Q: What does ML-HSE06 give for Sr$_6$NP$_2$Br$_3$ (C2/m)?
A: The estimated E$_g$ (with SOC) is 2.34 eV.

Task: estimate the ML-HSE06 result for Br9Cl9EuNb3Sc3 (R-3).
Answer: estimated E$_g$ (with SOC) 1.72 eV

Task: estimate the ML-r²SCAN result for Y$_2$Sc$_2$Si$_2$Bi$_4$O$_{11}$ (P4/mmm).
Answer: estimated E$_g$ (with SOC) 0.01 eV

Q: What does ML-r²SCAN give for Ti$_5$Ir$_6$Cu intermetallic (Immm)?
A: The estimated E$_g$ (with SOC) is 0.00 eV.

Q: What does ML-r²SCAN give for CaAu2Al5 (Immm)?
A: The estimated E$_g$ (with SOC) is 0.00 eV.

Q: What does ML-r²SCAN give for calcium yttrium oxide (Ca$_6$Y$_2$O$_9$) (P$\bar{3}$1m)?
A: The estimated E$_g$ (with SOC) is 4.30 eV.

Task: estimate the ML-HSE06 result for Gd$_2$PoTe$_2$ (P$\bar{3}$m1).
Answer: estimated E$_g$ (with SOC) 1.04 eV

Q: What does ML-HSE06 give for Sr$_2$Sn intermetallic (Fm$\bar{3}$m)?
A: The estimated E$_g$ (with SOC) is 0.74 eV.

Q: What does ML-HSE06 give for K2Mg2TeO6 (C2/m)?
A: The estimated E$_g$ (with SOC) is 5.07 eV.

Task: estimate the ML-r²SCAN result for Pd$_5$Pt$_2$ intermetallic (C2/c).
Answer: estimated E$_g$ (with SOC) 0.00 eV

Q: What does ML-r²SCAN give for Sr$_2$Ca$_2$EuCu$_3$O$_8$ (P4/mmm)?
A: The estimated E$_g$ (with SOC) is 0.00 eV.

Q: What does ML-r²SCAN give for Sc7Pd (Fm-3m)?
A: The estimated E$_g$ (with SOC) is 0.00 eV.

Task: estimate the ML-r²SCAN+rVV10 result for HfGe$_2$S$_6$ (P3m1).
Answer: estimated E$_g$ (with SOC) 0.76 eV

Q: What does ML-HSE06 give for ZnIn$_{12}$Si$_3$Hg$_2$B$_6$P$_{24}$ (C2/c)?
A: The estimated E$_g$ (with SOC) is 1.61 eV.

Task: estimate the ML-HSE06 result for LaVSeS$_3$ (P$\bar{1}$).
Answer: estimated E$_g$ (with SOC) 1.87 eV

Q: What does ML-HSE06 give for RbMgHF$_2$ (P4/mmm)?
A: The estimated E$_g$ (with SOC) is 6.54 eV.

Task: estimate the ML-HSE06 result for Tl$_2$MnTeO$_6$ (R3).
Answer: estimated E$_g$ (with SOC) 2.16 eV

Q: What does ML-r²SCAN+rVV10 give for CuGaAt$_4$ (I$\bar{4}$)?
A: The estimated E$_g$ (with SOC) is 0.63 eV.

Q: What does ML-HSE06 give for CaGeP$_2$ (C2/c)?
A: The estimated E$_g$ (with SOC) is 1.51 eV.

Q: What does ML-r²SCAN give for VON (C2/m)?
A: The estimated E$_g$ (with SOC) is 0.96 eV.

Q: What does ML-r²SCANh give for strontium vanadium oxide (Sr$_5$V$_2$O$_{10}$) (Cmc2$_1$)?
A: The estimated E$_g$ (with SOC) is 3.22 eV.

Q: What does ML-r²SCAN give for Ca$_2$Tc$_6$Zn$_7$ intermetallic (P31m)?
A: The estimated E$_g$ (with SOC) is 0.00 eV.

Task: estimate the ML-HSE06 result for Cs2K2ScTl3O8 (R-3m).
Answer: estimated E$_g$ (with SOC) 2.25 eV

Task: estimate the ML-HSE06 result for samarium gallium bismuth sulfide (Sm$_4$GaBiS$_9$) (Aea2) (remark: 4f levels left out).
Answer: estimated E$_g$ (with SOC) 2.67 eV

Q: What does ML-r²SCAN+rVV10 give for Sn$_8$Te(CN)(SeCN)$_7$F$_8$ (Cm)?
A: The estimated E$_g$ (with SOC) is 1.81 eV.

Q: What does ML-r²SCAN give for TaTiNi$_4$ intermetallic (F$\bar{4}$3m)?
A: The estimated E$_g$ (with SOC) is 0.00 eV.

Task: estimate the ML-r²SCAN result for TlTa$_3$S$_6$(AsS$_3$)$_2$ (P$\bar{3}$m1).
Answer: estimated E$_g$ (with SOC) 0.93 eV

Q: What does ML-HSE06 give for Cd$_2$GeO$_4$ (P4$_1$22)?
A: The estimated E$_g$ (with SOC) is 2.42 eV.

Q: What does ML-HSE06 give for KBa$_4$Sb$_3$O$_{12}$ (Im$\bar{3}$m)?
A: The estimated E$_g$ (with SOC) is 3.84 eV.

Q: What does ML-HSE06 give for Sn$_8$MoO$_{12}$(SO$_4$)$_7$ (C2)?
A: The estimated E$_g$ (with SOC) is 4.41 eV.

Task: estimate the ML-r²SCAN result for Cr7Ga16Cu7Pd28Rh (P4/mmm).
Answer: estimated E$_g$ (with SOC) 0.00 eV

Task: estimate the ML-HSE06 result for Rb$_3$B$_4$OCl$_6$F$_7$ (P1).
Answer: estimated E$_g$ (with SOC) 7.17 eV